ML estimates for known or invented materials (not first-principles results)

With ML-DFT (r2SCAN), we obtain for the lanthanum nickel palladium arsenide La2NiPd3As4 in P-4m2 a reflectance (450 nm) of 44.7 %.
With ML-DFT (r2SCAN), we obtain for MgIn6Al2 intermetallic in Immm a reflectance (450 nm) of 87.6 %.
Calculations on W2ZrPdCu2Al3 in Amm2 with ML-DFT (r2SCAN) yield a reflectance (450 nm) of 50.3 %.
Calculations on Ta3W2Pt intermetallic in P4/mmm with ML-DFT (r2SCAN) yield a reflectance (450 nm) of 53.8 %.
Calculations on SrAlIn4 intermetallic in Cmcm with ML-DFT (r2SCAN) yield a reflectance (450 nm) of 74.1 %.
With ML-DFT (r2SCAN), we obtain for Y2NiCu intermetallic in P21/m a reflectance (450 nm) of 51.7 %.
Calculations on the lithium phosphide Li6P in R-3m with ML-DFT (r2SCAN) yield a reflectance (450 nm) of 27.3 %.
Calculations on the scandium gold tungsten germanide Sc2AuW4Ge3 in Pmm2 with ML-DFT (r2SCAN) yield a reflectance (450 nm) of 50.6 %.
With ML-DFT (r2SCAN), we obtain for the hafnium tantalum carbide HfTaC in P3m1 a reflectance (450 nm) of 42.7 %.
With ML-DFT (r2SCAN), we obtain for the strontium magnesium phosphide SrMgP in P213 a reflectance (450 nm) of 31.6 %.
With ML-DFT (r2SCAN), we obtain for the magnesium nitride Mg4N in I4/m a reflectance (450 nm) of 63.0 %.
With ML-DFT (r2SCAN), we obtain for La2RuAu3Ga4 intermetallic in P-4m2 a reflectance (450 nm) of 51.2 %.
With ML-DFT (r2SCAN), we obtain for Ca2MgGe4Al3 in P-4m2 a reflectance (450 nm) of 57.0 %.
Calculations on the tungsten silver boride W2Ag2B3 in Cmcm with ML-DFT (r2SCAN) yield a reflectance (450 nm) of 49.7 %.
Calculations on MgCu5Ga2 in Immm with ML-DFT (r2SCAN) yield a reflectance (450 nm) of 57.4 %.
Calculations on La7Mg3Ti4Cu6Pd2 in P3m1 with ML-DFT (r2SCAN) yield a reflectance (450 nm) of 52.8 %.
Calculations on the niobium manganese cobalt antimonide NbMnCo2Sb2 in I-42d with ML-DFT (r2SCAN) yield a reflectance (450 nm) of 52.0 %.
Calculations on V3Ag intermetallic in Cmmm with ML-DFT (r2SCAN) yield a reflectance (450 nm) of 55.1 %.
Calculations on Ta6CoAu in Pm-3 with ML-DFT (r2SCAN) yield a reflectance (450 nm) of 62.7 %.
With ML-DFT (r2SCAN), we obtain for YbSi in Pm-3m a reflectance (450 nm) of 44.3 %.
With ML-DFT (r2SCAN), we obtain for Sr3Pd2Al2 intermetallic in Pbcm a reflectance (450 nm) of 50.3 %.
With ML-DFT (r2SCAN), we obtain for the titanium copper gallium carbide Ti4CuGaC2 in P-6m2 a reflectance (450 nm) of 47.6 %.
Calculations on the strontium gold germanide Sr6Au5Ge in Cmmm with ML-DFT (r2SCAN) yield a reflectance (450 nm) of 34.1 %.
With ML-r2SCAN+rVV10, we obtain for the scandium zinc telluride ScZnTe2 in Amm2 a reflectance (450 nm) of 40.0 %.